Output of a DFT surrogate for possibly hypothetical materials (not simulated directly)

ML-r²SCAN predicts that the (3 0 1) surface plane of Sc2HfGe3 (Cmcm) has a work function of 4.09 eV.

ML-r²SCAN gives the (0 0 1) surface plane of YHf3Ti6C6O6 (C2/m) a work function of 2.31 eV.

ML-r²SCAN predicts that the (1 0 2) surface plane of CrTi2N3 (P4/nmm) has a work function of 3.22 eV.

ML-r²SCAN gives the (1 0 3) surface plane of CrNi6Ag (P4/mmm) a work function of 4.62 eV.